Machine-learning estimates, not calculations

According to ML-HSE06, Ar migration by the interstitial mechanism in AlAs (F-43m) (zinc-blende, charge 0) has a migration barrier of 1.2 eV.

At the ML-predicted HSE06 level, P in place of one Si atom paired with a Fe interstitial in α-quartz SiO2 (remark: shallow levels aren't counted) shows a (+2/+1) level measured from the valence band maximum of 2.73 eV.

According to estimated HSE06, the nearest-neighbour configuration of C on the O sublattice and Sn occupying one Si site in zircon, ZrSiO4 has a binding energy associated with C_O(+6) + Sn_Si(0) → C_O–Sn_Si(+6) of 0.54 eV.

At the ML-HSE06 level, the nearest-neighbour pair of interstitial Be and Na on the In sublattice in bixbyite In2O3 (Ia-3) shows a binding energy at E_F = mid-gap of 2.52 eV.

According to ML-HSE06, the Lu_Hf-Mn_Hf pair in monoclinic HfO2 has a fixed-charge binding energy for Lu_Hf(-1) + Mn_Hf(0) → Lu_Hf–Mn_Hf(-1) of 0.13 eV.

According to ML-HSE06, Br_i with charge +3 in Ga2O3 (C2/m) (β-phase) has an activation energy for migration of 0.69 eV.

At the ML-estimated HSE06 level, the Te_C-Li_i pair in 4H-SiC shows a fixed-charge binding energy (q = +3) of -0.54 eV.

According to ML-estimated HSE06, the +1 state of Sn(i) in zinc-blende ZnS has a diffusion barrier of 0.78 eV.

According to estimated HSE06, a complex of the Zr-on-Ti substitution and Cr at an interstitial site at nearest-neighbour separation in rutile TiO2 (remark: shallow levels aren't counted) has a (+3/+2) level measured from the valence band maximum of 1.64 eV.

According to ML-HSE06, a nearest-neighbor pair of a nickel atom at an interstitial site and indium on the aluminum site in alpha-Al2O3 has a complex binding energy, In_Al(0) + Ni_i(-1) → In_Al–Ni_i(-1) of 0.97 eV.

According to ML-HSE06, P on Al's site next to interstitial Na in wurtzite AlN (remark: shallow levels aren't counted) has a ε(+3/+1) measured down from the conduction band edge of 2.53 eV.

According to ML-predicted HSE06 hybrid DFT, P on N's site next to interstitial vanadium (V, which isn't a vacancy) in wurtzite GaN (P63mc) has a binding energy (positive if they attract) (P_N(0) + vanadium_i(+2) → P_N–vanadium_i(+2)) of 0.35 eV.